formula	symmetry	method	phonon-limited resistivity at 300 K [μΩ cm]
BaAu$_{2}$Ge$_{2}$	I4/mmm, No. 139	ML-r²SCAN	27.6
Mg$_{5}$InSn$_{6}$	P2$_{1}$, No. 4	ML-r²SCAN	25.2
Cr$_{6}$Cu$_{10}$Ir$_{3}$Se$_{21}$	P$\bar{6}$2m, No. 189	ML-GGA-PBEsol	150
Zr$_{3}$RuSi$_{4}$	Pm$\bar{3}$m, No. 221	ML-r²SCAN	50